Neural-network predictions.

orthorhombic BaTiO3(100) deposited on AgCuS(110), lattice match 2 by ML-r2SCAN+rVV10 with HSE06 band edges -> valence band offset Ev(BaTiO3) − Ev(AgCuS) -2.69 eV